Estimated by a model fitted to DFT

formula; functional; remark; interfacial work of separation [J m-2]
MnIr(101) (P4/mmm) grown on LaZn(100) (Pm3̄m); ML-estimated r2SCAN+rVV10; -; 3.1
Pd(111) on top of NiGe(011) (MnP type); ML-estimated r2SCAN+rVV10; this method has passed no lab check, and failed one on pairs that react; 3.36
SrMg₂Sb₂(0001) (P3̄m1) grown on Li₂CeP₂(0001) (P3̄m1); ML-estimated r2SCAN+rVV10; -; 0.64
P63/mmc GaS(0001) on P-62m CaAgP(0001); ML-estimated r2SCAN+rVV10; -; 0.53